amorphous Hf39La36Co25 oxide | ML-r²SCAN+rVV10 (remark: a learned potential made the glass) | Young's modulus: 103 GPa
Y₂MgPd₄Ga₃ in P4̄m2 | ML-r²SCAN | plasma frequency: 4.64 eV
ZrCoBi(110) [F4̄3m] on a Cs₂PtCl₆(111) [Fm3̄m] substrate | ML-r²SCAN+rVV10 with HSE06 band edges | valence offset (film less substrate): 2.03 eV
glassy (ZrO₂)₀.₆₇₈(TiO₂)₀.₂₃(Nb₂O₅)₀.₀₄₉(La₂O₃)₀.₀₄₄ | ML-r²SCAN+rVV10 (remark: a learned potential made the glass) | density: 5.24 g/cm³